# Approximate values from a learned model for materials that may not exist (not calculations)

Compound, Symmetry, Case, Theory, Remark, Result
Cs2SrCaBr6, Fm-3m, -, ML-r2SCAN+rVV10, -, formation energy from the elements -2.27 eV/atom
YScO3–BaxCa1−xSnO3 (x = 0.5) heterointerface grown on KNbO3(001), -, -, an ML model of a dielectric-dependent hybrid with spin–orbit coupling, this method failed a lab check, conduction band offset of Ba0.5Ca0.5SnO3 with respect to YScO3 -3.16 eV
BeAs2, C2/c, "Be migration by the interstitial mechanism, charge: 2, path: the easiest", ML-HSE06 on a learned potential's paths, -, activation barrier for hopping 0.48 eV
monoclinic K2PuSe4Sn, "P2/m, No. 10", -, ML-HSE06, -, predicted energy gap 0.11 eV
Ta in Al at 800 K, -, -, ML-r2SCAN, -, grain-boundary segregation free energy ΔG_seg -0.31 eV
P63/m AcBr3(10-10) on R-3c TeO3(0001), -, -, ML-r2SCAN+rVV10, this method failed a lab check, work of separation 1.33 J m⁻²
trigonal At3KRb2, "P-3m1, No. 164", -, ML-r2SCAN+rVV10, -, predicted energy gap 3.52 eV
amorphous Sc42Sn34Sb24 oxide, -, -, ML-r2SCAN+rVV10, a learned potential made the glass, formation energy -2.48 eV/atom
cubic tin nitride, "Fd-3m, No. 227", Ta(Sn) center, ML-DD-RSH-CAM, further charges may be stable, (0/+1) defect level above the top of the valence band 1.69 eV
monoclinic Nb2NdO10SrTa, "P2_1/m, No. 11", -, ML-r2SCAN+rVV10, 4f levels left out, predicted energy gap 3.28 eV
NbAlV3Co2Mo12, P2/m, (10-1) surface, ML-r2SCAN, -, work function Φ 4.16 eV
FrAgSbS3, C2/m, -, ML-r2SCAN+rVV10, -, mh* 1.24 m_0